Estimates, from a fitted model

compound | ML-estimated highest phonon frequency [cm⁻¹]
triclinic Cs2Sc4HgS8 [P-1]: 395
Zr4Fe2C5: 725
Si0.8N0.2: 724
CdNb2O6: 861
S2Ba2H2O9 [C2/c]: 2124
Be4Ge2O7(OH)2: 2134
Sr4Nd4Cu3PtO15: 643
Rb12FeNO20: 1139